Formula, Functional, Remark, Result
"AlGaAs2(001) (P-4m2) [zincblende (100)] grown on ZnTe(100) (F-43m), lattice match 2", ML-r2SCAN+rVV10 with HSE06 band edges, -, valence-band offset (AlGaAs2 minus ZnTe) -0.06 eV
"Ge(110) (Fd-3m) grown on TlInS2(10-12) (P63/mmc), lattice match 2", ML-r2SCAN+rVV10 with HSE06 band edges, -, valence-band offset (Ge minus TlInS2) 1.02 eV
CaTiO3(100) (Pnma) grown on MgB7(011) (Imma), ML-r2SCAN+rVV10 with HSE06 band edges, -, valence-band offset (CaTiO3 minus MgB7) -2.84 eV
Ba2ZrS4(001) (I4/mmm) grown on AlGaAs2(001) (P-4m2) [zincblende (100)], ML-r2SCAN+rVV10 with HSE06 band edges, -, valence-band offset (Ba2ZrS4 minus AlGaAs2) -1.62 eV
GaN(110) (F-43m) grown on NiF2(100) (P42/mnm), ML-r2SCAN+rVV10 with HSE06 band edges, -, valence-band offset (GaN minus NiF2) 1.39 eV
"LiNbO3(11-20) (R3c) grown on Ge(100) (Fd-3m), lattice match 4", ML-r2SCAN+rVV10 with HSE06 band edges, -, valence-band offset (LiNbO3 minus Ge) -4.54 eV
SrAu2O4(110) (I41/a) grown on ZnS(100) (F-43m), ML-r2SCAN+rVV10 with HSE06 band edges, -, valence-band offset (SrAu2O4 minus ZnS) -0.60 eV
I4mm BaSrTi2O6(100) [perovskite (110)] on Pnma LaScO3(001), ML-r2SCAN+rVV10 with HSE06 band edges, -, valence-band offset (BaSrTi2O6 minus LaScO3) 0.06 eV
P4mm BaTiO3(110) on I-42m Cu2CdSnS4(001), ML-r2SCAN+rVV10 with HSE06 band edges, -, valence-band offset (BaTiO3 minus Cu2CdSnS4) -2.20 eV
I4/mmm BaO2(001) on F-43m AlAs(110), ML-r2SCAN+rVV10 with HSE06 band edges, -, valence-band offset (BaO2 minus AlAs) -0.80 eV
Sm2O2S(01-11) (P-3m1) grown on CuGaSe2(110) (I-42d), ML-r2SCAN+rVV10 with HSE06 band edges, 4f levels left out, valence-band offset (Sm2O2S minus CuGaSe2) -1.46 eV
SrHfO3(001) (Pnma) grown on SnO2(110) (P42/mnm), ML-r2SCAN+rVV10 with HSE06 band edges, -, valence-band offset (SrHfO3 minus SnO2) -0.06 eV
Bi2S3(100) (Pnma) grown on TeO2(110) (P41212), ML-r2SCAN+rVV10 with HSE06 band edges, -, valence-band offset (Bi2S3 minus TeO2) 0.39 eV
AlAsO4(01-12) (P3121) grown on CuInSe2(110) (I-42d), ML-r2SCAN+rVV10 with HSE06 band edges, -, valence-band offset (AlAsO4 minus CuInSe2) -3.66 eV
GeO2(100) (P42/mnm) grown on AlN(11-20) (P63mc), ML-r2SCAN+rVV10 with HSE06 band edges, -, valence-band offset (GeO2 minus AlN) -0.99 eV
P42/mmc PtS(100) on P21/c LaTaO4(100), ML-r2SCAN+rVV10 with HSE06 band edges, -, valence-band offset (PtS minus LaTaO4) 3.08 eV
C(100) (Fd-3m) grown on Mg3NF3(100) (Pm-3m), ML-r2SCAN+rVV10 with HSE06 band edges, -, valence-band offset (C minus Mg3NF3) 1.65 eV
ZnGeN2(010) (Pna21) grown on MoS2(0001) (P63/mmc), ML-r2SCAN+rVV10 with HSE06 band edges, -, valence-band offset (ZnGeN2 minus MoS2) -1.01 eV
InNbO4(010) (P2/c) grown on Al2O3(0001) (R-3c), ML-r2SCAN+rVV10 with HSE06 band edges, -, valence-band offset (InNbO4 minus Al2O3) -0.51 eV
Ag2BaSnS4(001) (I222) grown on Ge(110) (Fd-3m), ML-r2SCAN+rVV10 with HSE06 band edges, -, valence-band offset (Ag2BaSnS4 minus Ge) -0.53 eV
R-3c Al2O3(01-12) on Fd-3m Si(111), ML-r2SCAN+rVV10 with HSE06 band edges, -, valence-band offset (Al2O3 minus Si) -4.72 eV
"SrSe(100) (Fm-3m) grown on InGaSb2(100) (P-4m2) [zincblende (110)], lattice match 2", ML-r2SCAN+rVV10 with HSE06 band edges, -, valence-band offset (SrSe minus InGaSb2) -1.46 eV
"SmSF(001) (P4/nmm) grown on ScF3(110) (Pm-3m), lattice match 2", ML-r2SCAN+rVV10 with HSE06 band edges, 4f levels left out, valence-band offset (SmSF minus ScF3) 4.26 eV
Si3N4(11-20) (P63/m) grown on CdP2(100) (Pna21), ML-r2SCAN+rVV10 with HSE06 band edges, -, valence-band offset (Si3N4 minus CdP2) -1.44 eV